At the ML-HSE06+SOC level, the junction between Al0.75Ga0.25As and GaN, (001) orientation, at the in-plane lattice constant of In0.482Al0.518As (remark: this method failed a lab check) shows an electron barrier from the first layer into the second of -0.32 eV.
According to ML-HSE06+SOC, CdS0.625Te0.375/In0.375Ga0.625As0.4375Sb0.5625 on AlSb(001) (remark: this method failed a lab check) has an electron barrier from the first layer into the second of -0.11 eV.
According to ML-HSE06+SOC, the junction between GaAs0.8125Sb0.1875 and In0.25Al0.75As0.3125P0.6875, (001) orientation, at the in-plane lattice constant of GaAs (remark: this method failed a lab check) has an electron barrier from the first layer into the second of 0.02 eV.
According to ML-HSE06+SOC, the junction between Hg0.0625Mg0.9375Se and In0.5Al0.5As0.5P0.5, (001) orientation, at the in-plane lattice constant of InP (remark: this method failed a lab check) has an electron barrier from the first layer into the second of 0.00 eV.
At the ML-HSE06+SOC level, Si0.71875Ge0.28125/Si on Si0.25Ge0.75(001) (remark: this method failed a lab check) shows an electron barrier from the first layer into the second of -0.23 eV.
At the ML-HSE06+SOC level, the junction between In0.125Ga0.875As0.25Sb0.75 and In0.25Al0.75As0.3125Sb0.6875, (001) orientation, at the in-plane lattice constant of GaSb (remark: this method failed a lab check) shows an electron barrier from the first layer into the second of 0.71 eV.
According to ML-HSE06+SOC, the junction between In0.8125Ga0.1875As0.3125P0.6875 and Zn0.75Mg0.25S0.5Se0.5, (001) orientation, at the in-plane lattice constant of InP (remark: this method failed a lab check) has an electron barrier from the first layer into the second of 0.56 eV.
According to ML-HSE06+SOC, GaAs/GaAs0.9375Sb0.0625 on InP(001) (remark: this method failed a lab check) has an electron barrier from the first layer into the second of -0.04 eV.
At the ML-HSE06+SOC level, GaAs0.1875Sb0.8125/In0.5Al0.1875Ga0.3125P on GaAs(001) (remark: this method failed a lab check) shows an electron barrier from the first layer into the second of 0.10 eV.
At the ML-HSE06+SOC level, the junction between In0.6875Ga0.3125P and Al0.6875Ga0.3125As0.5625P0.4375, (001) orientation, at the in-plane lattice constant of Al0.1875Ga0.8125P (remark: this method failed a lab check) shows an electron barrier from the first layer into the second of -0.04 eV.
According to ML-HSE06+SOC, the junction between Si0.375Ge0.625 and Ge0.90625Sn0.09375, (001) orientation, at the in-plane lattice constant of Si0.25Ge0.75 (remark: this method failed a lab check) has an electron barrier from the first layer into the second of 0.09 eV.
At the ML-HSE06+SOC level, AlAs0.1875Sb0.8125/Al0.25Ga0.75Sb on InP(001) (remark: this method failed a lab check) shows an electron barrier from the first layer into the second of 0.08 eV.
At the ML-HSE06+SOC level, the junction between In0.5625Ga0.4375As0.25P0.75 and In0.875Ga0.125P, (001) orientation, at the in-plane lattice constant of InP (remark: this method failed a lab check) shows an electron barrier from the first layer into the second of -0.01 eV.
According to ML-HSE06+SOC, the junction between In0.5Ga0.5As0.5P0.5 and AlAs0.25P0.75, (001) orientation, at the in-plane lattice constant of GaAs (remark: this method failed a lab check) has an electron barrier from the first layer into the second of -0.13 eV.
At the ML-HSE06+SOC level, the junction between In0.1875Ga0.8125As and In0.1875Al0.75Ga0.0625As0.875Sb0.125, (001) orientation, at the in-plane lattice constant of GaAs (remark: this method failed a lab check) shows an electron barrier from the first layer into the second of 0.34 eV.
According to ML-HSE06+SOC, the junction between GaAs and GaAs0.5625P0.4375, (001) orientation, at the in-plane lattice constant of GaAs0.5625P0.4375 (remark: this method failed a lab check) has an electron barrier from the first layer into the second of 0.25 eV.
At the ML-HSE06+SOC level, the junction between Hg0.375Cd0.625S and Hg0.0625Cd0.375Mg0.5625S, (001) orientation, at the in-plane lattice constant of InP (remark: this method failed a lab check) shows an electron barrier from the first layer into the second of 1.04 eV.
At the ML-HSE06+SOC level, the junction between GaAs and Al0.375Ga0.625As0.75P0.25, (001) orientation, at the in-plane lattice constant of In0.4375Ga0.5625P (remark: this method failed a lab check) shows an electron barrier from the first layer into the second of 0.28 eV.
At the ML-HSE06+SOC level, the junction between Hg0.5Cd0.5S0.625Se0.3125Te0.0625 and Ge, (110) orientation, at the in-plane lattice constant of In0.625Al0.375As (remark: this method failed a lab check) shows an electron barrier from the first layer into the second of 0.24 eV.
At the ML-HSE06+SOC level, the junction between Al0.1875Ga0.8125P and In0.375Ga0.625P, (001) orientation, at the in-plane lattice constant of GaP (remark: this method failed a lab check) shows an electron barrier from the first layer into the second of -0.01 eV.
At the ML-HSE06+SOC level, the junction between GaAs and Al0.0625Ga0.9375P, (001) orientation, at the in-plane lattice constant of GaAs (remark: this method failed a lab check) shows an electron barrier from the first layer into the second of 0.01 eV.
According to ML-HSE06+SOC, the junction between In0.6875Al0.125Ga0.1875As0.875Sb0.125 and In0.6875Ga0.3125As0.6875Sb0.3125, (001) orientation, at the in-plane lattice constant of In0.625Al0.375As (remark: this method failed a lab check) has an electron barrier from the first layer into the second of -0.03 eV.
According to ML-HSE06+SOC, the junction between Al0.625Ga0.375N and In0.125Al0.125Ga0.75N, (0001) orientation, at the in-plane lattice constant of ZnO (remark: this method failed a lab check) has an electron barrier from the first layer into the second of -0.88 eV.
According to ML-HSE06+SOC, the junction between Al0.1875Ga0.8125As and Si0.46875Ge0.4375Sn0.09375, (001) orientation, at the in-plane lattice constant of GaP (remark: this method failed a lab check) has an electron barrier from the first layer into the second of -0.48 eV.